Machine-learning estimates for materials that may not exist (not calculations)

ML-r²SCAN+rVV10 run on I3Re in Cmcm, no. 63 finished: largest phonon frequency in the Brillouin zone = 241 cm^-1
ML-r²SCAN run on As4O9Y2 in P-1, no. 2 finished: largest phonon frequency in the Brillouin zone = 866 cm^-1
ML-r²SCAN run on ordered Ba0.875Ca0.125F2 in Cm, no. 8 finished: largest phonon frequency in the Brillouin zone = 370 cm^-1
ML-r²SCAN+rVV10 run on As7InK6Si2Sn2 in P21/m, no. 11 finished: largest phonon frequency in the Brillouin zone = 446 cm^-1
ML-r²SCAN+rVV10 run on BaThP2S8 in P42/mbc finished: largest phonon frequency in the Brillouin zone = 615 cm^-1
ML-r²SCAN+rVV10 run on K3Cu3Sb2 in R-3m finished: largest phonon frequency in the Brillouin zone = 255 cm^-1
ML-r²SCAN run on C2Ti3 in P-3m1, no. 164 finished: largest phonon frequency in the Brillouin zone = 718 cm^-1
ML-r²SCAN run on AlGaInTa in F-43m, no. 216 finished: largest phonon frequency in the Brillouin zone = 317 cm^-1